Output of a DFT surrogate for known or invented materials (not calculations):

monoclinic AsO(PO4) (C2/c)
functional: ML-r2SCAN
electron effective mass m*: 0.58 mₑ

monoclinic Ba2SrCd3Ag6F18 (P21/c)
functional: ML-r2SCAN
electron effective mass m*: 0.53 mₑ